A fitted model's guesses for possibly hypothetical materials

When Mg and Ag on each other's sites in AgMgP in F-43m, no. 216 (charge: 0) is calculated with ML-DFT (r2SCAN), the energy to exchange two nearby atoms is 0.4 eV.